Estimated by a model fitted to DFT

{"formula": "alpha-Al2O3", "sg": "R-3c", "case": "tantalum at the aluminum position next to cadmium at the aluminum position", "xc": "ML-predicted HSE", "remark": "shallow levels aren't counted", "(+1/+2) defect level below the bottom of the conduction band [eV]": 7.96}
{"formula": "monoclinic HfO2", "sg": "P21/c", "case": "Na on Hf's site next to Sr on Hf's site", "xc": "surrogate HSE", "remark": "shallow levels aren't counted", "(-5/-3) defect level below the bottom of the conduction band [eV]": 3.15}